ML-revTPSS predicts that NbCo2In in P4/mmm has a predicted band gap of 0.00 eV.